Learned estimates of DFT results for possibly hypothetical materials:

* Sc3Ir2PdCo3 [P-62m]: ML-DFT (r2SCAN) least unscreened plasma energy over polarisations 2.60 eV
* Mn3Pt [P4_2/mmc]: ML-DFT (r2SCAN) least unscreened plasma energy over polarisations 3.50 eV
* BaCa2In2Ge [Cmcm]: ML-DFT (r2SCAN) least unscreened plasma energy over polarisations 0.90 eV
* Ba2Zn3Sn [Fmmm]: ML-DFT (r2SCAN) least unscreened plasma energy over polarisations 1.60 eV
* Pa16TiCo4Pt7 [R-3m]: ML-DFT (r2SCAN) least unscreened plasma energy over polarisations 1.78 eV
* Nb5Co4Cu [P4/mmm]: ML-DFT (r2SCAN) least unscreened plasma energy over polarisations 2.71 eV
* Ti7CdC6H2 [P-3m1]: ML-DFT (r2SCAN) least unscreened plasma energy over polarisations 1.49 eV
* Sc4Pt5Cu [P4/mmm]: ML-DFT (r2SCAN) least unscreened plasma energy over polarisations 3.54 eV
* MgNiTe2 [Cmcm]: ML-DFT (r2SCAN) least unscreened plasma energy over polarisations 1.44 eV
* Hf8AgZn3 [R3m]: ML-DFT (r2SCAN) least unscreened plasma energy over polarisations 1.81 eV
* Ni5Li [Cmmm]: ML-DFT (r2SCAN) least unscreened plasma energy over polarisations 5.30 eV
* AuSn2Se4 [Cc]: ML-r2SCAN+rVV10 least unscreened plasma energy over polarisations 1.82 eV
* Ni4Mo [I4/mmm]: ML-DFT (r2SCAN) least unscreened plasma energy over polarisations 3.73 eV
* Sr2IrIn3 [P6_3/mmc]: ML-DFT (r2SCAN) least unscreened plasma energy over polarisations 3.13 eV
* Nb4V2In3C3 [C2/c]: ML-DFT (r2SCAN) least unscreened plasma energy over polarisations 2.27 eV
* La3BP3Rh3 [Imm2]: ML-DFT (r2SCAN) least unscreened plasma energy over polarisations 1.57 eV